Machine-learned estimates follow: all values approximate what the named method would give, and none is a calculation or measurement. Some random noise has been added.

At the ML-estimated r²SCAN level, the work of separation for a film of Ir(001) on corundum-structured Ga2O3(11-20) with 5.2e14 Cl atoms per square centimetre at the interface (remark: not checked against measurements) is 0.05 J/m^2.
In the case of an interface holding 9.3 H atoms per square nanometre between Pb(001) and Ti2N(111) (remark: this method has passed no lab check, and failed one on pairs that react), the work of separation (relaxed, with the impurity staying on whichever surface gives the lower energy) from ML-estimated r2SCAN+rVV10 is 0.6 J/m^2.
Modelling Cu(111) on rutile-structured TiO2(110) with S impurities at 2.6e14 cm⁻² trapped beneath the film (remark: not checked against measurements) with ML-estimated r²SCAN, one finds that the work of separation (relaxed separated slabs minus the joined interface, per unit area, with the impurity on its preferred side) is 0.7 J/m^2.
At the ML-estimated r²SCAN level, the relaxed work of separation (cost per unit area of detaching the film, with the impurity on the more favourable face) for the Cu(111)-on-B-terminated MgB2(10-14) interface carrying 3.9e14 Cl atoms per square centimetre (remark: not checked against measurements) is 1.0 J/m^2.
According to ML-estimated r2SCAN+rVV10, the work of separation after relaxation for TiN(001) on RuSi(110) with 10.2 atoms/nm² of P trapped beneath the film (remark: this method has passed no lab check, and failed one on pairs that react) equals 1.3 J/m^2.
When Ru(0001) on SrF2(110) with Mg at a coverage of 0.20 ML between them (remark: not checked against measurements) is treated with ML-estimated r²SCAN, the impurity-modified work of separation is 1.3 J/m^2.
The short answer is that the ML-estimated r2SCAN+rVV10 relaxed work of separation (impurity left on the energetically preferred surface) for the Pd(001)/MoO2(100) interface after the addition of S at an areal density of 13.4 nm^-2 (remark: this method has passed no lab check, and failed one on pairs that react) is about 1.0 J/m^2.
The relaxed work of separation obtained with ML-estimated r2SCAN+rVV10 for PtSi(011) coated with Rh(111), with an amount of Al equivalent to 2/3 ML at the boundary (remark: this method has passed no lab check, and failed one on pairs that react) is 3.3 J/m^2.
For a system consisting of an overlayer of La(111) on Ti2N(101) with 5.3e14 F atoms per square centimetre at the buried interface (remark: this method has passed no lab check, and failed one on pairs that react), the ML-estimated r2SCAN+rVV10 interfacial work of separation (both surfaces relaxed, impurity retained by the one that binds it more strongly) is 1.7 J/m^2.
